KTa0.5Sb0.5O3/BiScO3 on LaScO3(001) was studied in an ML model of a dielectric-dependent hybrid + SOC (remark: this method failed a lab check), where its CBM of BiScO$_3$ relative to KTa$_{0.5}$Sb$_{0.5}$O$_3$ equals -0.1 eV.
Within an ML model of a dielectric-dependent hybrid + SOC, the β-Al$_{0.5}$In$_{0.25}$Ga$_{1.25}$O$_3$–β-Ga$_{0.75}$Al$_{1.25}$O$_3$ heterointerface, (001) orientation, at the in-plane lattice constant of β-Ga$_2$O$_3$ (remark: this method failed a lab check) is found to have a CBM of β-Al$_{1.25}$Ga$_{0.75}$O$_3$ relative to β-Al$_{0.5}$In$_{0.25}$Ga$_{1.25}$O$_3$ of 0.9 eV.
the β-AlGa$_{0.5}$In$_{0.5}$O$_3$–β-AlGa$_{0.75}$In$_{0.25}$O$_3$ heterointerface, (001) orientation, at the in-plane lattice constant of β-Ga$_2$O$_3$ was studied in an ML model of a dielectric-dependent hybrid + SOC (remark: this method failed a lab check), where its CBM of β-AlIn$_{0.25}$Ga$_{0.75}$O$_3$ relative to β-AlIn$_{0.5}$Ga$_{0.5}$O$_3$ equals 0.4 eV.
Within an ML model of a dielectric-dependent hybrid + SOC, the CaTi$_{0.25}$Zr$_{0.75}$O$_3$–BaTi$_{0.5}$Zr$_{0.5}$O$_3$ heterointerface, (001) orientation, at the in-plane lattice constant of LSAT (remark: this method failed a lab check) is found to have a CBM of BaZr$_{0.5}$Ti$_{0.5}$O$_3$ relative to CaZr$_{0.75}$Ti$_{0.25}$O$_3$ of -0.7 eV.
Within an ML model of a dielectric-dependent hybrid + SOC, the AgNbO$_3$–K$_{0.5}$Ag$_{0.5}$Ta$_{0.5}$Nb$_{0.5}$O$_3$ heterointerface, (001) orientation, at the in-plane lattice constant of SrTiO$_3$ (remark: this method failed a lab check) is found to have a CBM of K$_{0.5}$Ag$_{0.5}$Ta$_{0.5}$Nb$_{0.5}$O$_3$ relative to AgNbO$_3$ of 0.3 eV.
Within an ML model of a dielectric-dependent hybrid + SOC, the La$_{0.5}$Bi$_{0.5}$Al$_{0.75}$Sc$_{0.25}$O$_3$–CaZrO$_3$ heterointerface, (001) orientation, at the in-plane lattice constant of LaAlO$_3$ (remark: this method failed a lab check) is found to have a CBM of CaZrO$_3$ relative to La$_{0.5}$Bi$_{0.5}$Al$_{0.75}$Sc$_{0.25}$O$_3$ of 1.3 eV.
Within an ML model of a dielectric-dependent hybrid + SOC, the β-Ga$_2$O$_3$–β-In$_{0.5}$Al$_{1.5}$O$_3$ heterointerface, ($\bar{2}$01) orientation, at the in-plane lattice constant of β-AlIn$_{0.25}$Ga$_{0.75}$O$_3$ (remark: this method failed a lab check) is found to have a CBM of β-Al$_{1.5}$In$_{0.5}$O$_3$ relative to β-Ga$_2$O$_3$ of 1.0 eV.
the SrSnO$_3$–YIn$_{0.5}$Sc$_{0.5}$O$_3$ heterointerface, (001) orientation, at the in-plane lattice constant of CaSnO$_3$ was studied in an ML model of a dielectric-dependent hybrid + SOC (remark: this method failed a lab check), where its CBM of YSc$_{0.5}$In$_{0.5}$O$_3$ relative to SrSnO$_3$ equals 2.7 eV.
the β-Ga$_{1.25}$Al$_{0.75}$O$_3$–β-Al$_{1.5}$In$_{0.25}$Ga$_{0.25}$O$_3$ heterointerface, (001) orientation, at the in-plane lattice constant of β-AlGaO$_3$ was studied in an ML model of a dielectric-dependent hybrid + SOC (remark: this method failed a lab check), where its CBM of β-Al$_{1.5}$In$_{0.25}$Ga$_{0.25}$O$_3$ relative to β-Al$_{0.75}$Ga$_{1.25}$O$_3$ equals 0.2 eV.
the Ba$_{0.5}$Ca$_{0.5}$Zr$_{0.75}$Ge$_{0.25}$O$_3$–LaAlO$_3$ heterointerface, (001) orientation, at the in-plane lattice constant of NdScO$_3$ was studied in an ML model of a dielectric-dependent hybrid + SOC (remark: this method failed a lab check), where its CBM of LaAlO$_3$ relative to Ba$_{0.5}$Ca$_{0.5}$Zr$_{0.75}$Ge$_{0.25}$O$_3$ equals 0.0 eV.
Within an ML model of a dielectric-dependent hybrid + SOC, the SrTiO$_3$–PbHf$_{0.5}$Zr$_{0.5}$O$_3$ heterointerface, (001) orientation, at the in-plane lattice constant of KTa$_{0.75}$Nb$_{0.25}$O$_3$ (remark: this method failed a lab check) is found to have a CBM of PbZr$_{0.5}$Hf$_{0.5}$O$_3$ relative to SrTiO$_3$ of 0.2 eV.
the CaZrO$_3$–Pb$_{0.5}$Ca$_{0.5}$TiO$_3$ heterointerface, (001) orientation, at the in-plane lattice constant of PbHf$_{0.75}$Sn$_{0.25}$O$_3$ was studied in an ML model of a dielectric-dependent hybrid + SOC (remark: this method failed a lab check), where its CBM of Ca$_{0.5}$Pb$_{0.5}$TiO$_3$ relative to CaZrO$_3$ equals -2.1 eV.